LiCa2Al(CN2)4 (C2/c); ML-r²SCAN; static k value 10.7
gallium tin telluride Ga2SnTe (Pmn2_1); ML-r²SCAN; static k value 18.0